These calculated values have been blurred a little, so none is exact

* alpha-quartz SiO2 [P3221], Cu interstitial adjacent to substitutional C on the Si site: approximate HSE06 (remark: C_Si–Cu_i can rearrange into a lower defect) ε(+1/0) − E_V 5.13 eV
* polar orthorhombic HfO2, O atom at an interstitial site: approximate HSE06 transition level above valence band (0/-2) 2.5 eV